Compound; Space group; Method; Birefringence
AgLuS2; P3m1, no. 156; ML-HSE06; 0.042
BaSr3Hf2O7S; Cmmm; ML-HSE06; 0.031
NbLi8O6; P-1, no. 2; ML-r²SCAN and HSE06; 0.038
MnNa2Se2; P321, no. 150; ML-HSE06; 0.049
α-GaF3; -; ML-HSE06; 0.008
CsCuWTe4; I-4; ML-r2SCAN; 0.209
GaMg2CuS4; Pmn21, no. 31; ML-r²SCAN and r²SCAN+rVV10; 0.082
Ba3PN; Pm-3m; ML-r²SCAN and r²SCAN+rVV10; 0.013
Sr2Cd(SO3)2Cl2; P21/c; ML-HSE06; 0.052
Mn2K14O9; P-3, no. 147; ML-r²SCAN+U and HSE06; 0.000
NbRb3S4; Pnma, no. 62; ML-r²SCAN and r²SCAN+rVV10; 0.026
Ta6Ba3O6N8; P-3, no. 147; ML-HSE06; 0.311
TiMgO3; R3c, no. 161; ML-r2SCAN; 0.105
Ta4Ba5O15; P-3c1, no. 165; ML-r2SCAN; 0.124
AlAg2PSe4; P1, no. 1; ML-HSE06; 0.329
C12H8CdN8; C2/c; ML-r²SCANh, of the electrons alone, at long wavelengths; 0.365
In2YB3O9; P-1, no. 2; ML-HSE06; 0.072
Rb2PO3F; Pnma; ML-HSE06; 0.021
NaRb3P2O6F2; P-3m1, no. 164; ML-r2SCAN; 0.025
Nb2Ca2O7; Fd-3m, no. 227; ML-r2SCAN; 0.001
Hg2Mn3CaSe2S4; P-4m2, no. 115; ML-HSE06; 0.053
K2Ca3O6(O2); Cmcm; ML-HSE06, of the electrons alone, at long wavelengths; 0.063
Zn4TeSe3; Pmm2, no. 25; ML-HSEsol, of the electrons alone, at long wavelengths; 0.008
NaK3Te2S8; I422, no. 97; ML-r²SCANh, of the electrons alone, at long wavelengths; 0.343